| Crystal | Symmetry | Method | Remark | Result |
|---|---|---|---|---|
| amorphous ZrLaAlOx (Zr:La:Al = 68:28:4) | - | ML-DFT-r2SCAN | a learned potential made the glass | εs 23.8 |
| Rh2P(110) [Fm-3m]/AlGaN2(110) [Pmc2_1] [wurtzite (10-10)] stack, fit 2 | - | ML-r²SCAN+rVV10 with HSE06 band edges | this method failed a lab check | Schottky barrier height for electrons 2.22 eV |
| Sc4MgAg2Te4Se4 | No. 111 | ML-r²SCAN+D4 | - | elastic shear modulus 17.8 GPa |
| Al2O3 covered by Cu3Be | - | ML-DFT-r2SCAN | a learned potential made the glass | work of adhesion Wad for rigid separation 1.51 J m⁻² |
| amorphous Si94H6 at 2.249 g/cm³ | - | ML-DFT-r2SCAN | a learned potential made the glass | εs 15.8 |
| junction between SrZrO3 and KNbO3 (substrate: K0.5Ag0.5Ta0.25Nb0.75O3(001)) | - | an ML model of a dielectric-dependent hybrid + spin-orbit coupling | this method failed a lab check | valence-band offset (SrZrO3 minus KNbO3) -0.42 eV |
| (20-21) SnCd14Se16 surface | No. 186 | ML-r²SCAN+rVV10 | - | ionization potential (IP) 5.71 eV |
| HfNiF6 | No. 148 | ML-r²SCAN+U | - | elastic shear modulus 25.1 GPa |
| CeNaSe2 | No. 166 | ML-DFT-HSE06 | - | optical dielectric constant 4.97 |
| amorphous Al-Si-O-N (cation ratio Al:Si = 61:39, N/(N+O) = 0.33) | - | ML-r²SCAN with HSE06's shift | a learned potential made the glass; this method failed a lab check | estimated Tauc optical gap 5.16 eV |
| HfSiO4 covered by Be3W | - | ML-DFT-r2SCAN | a learned potential made the glass | work of adhesion Wad for rigid separation 2.33 J m⁻² |
| Yb4Ga2Si5 | Pmmm | ML-DFT-r2SCAN | - | elastic shear modulus 57 GPa |